Estimates for ideal, clean interfaces

At the surrogate r2SCAN+rVV10 level, Fm-3m Ir(110) on P4/nmm SnO(001) (remark: this method failed a lab check: work of separation) shows an interfacial work of separation of 2.31 J/m². According to surrogate r2SCAN+rVV10, Pna21 BeSiN2(010) on P42/nmc HfO2(100) has an interfacial work of separation of 1.99 J/m².